ML estimates (not simulated directly).

Calculations on Ba₅Ca₃Zn₃Si₇ (No. 114) with ML-PBEsol yield an estimated E_g of 0.00 eV.